monolayer Bi2Se3 on Pd(110); ML-r²SCAN+rVV10; energy per unit area to separate the interface into unrelaxed slabs 2.29 J/m2
Fe(100)–1L-BiOI interface; ML-r²SCAN+rVV10; energy per unit area to separate the interface into unrelaxed slabs 0.74 J/m2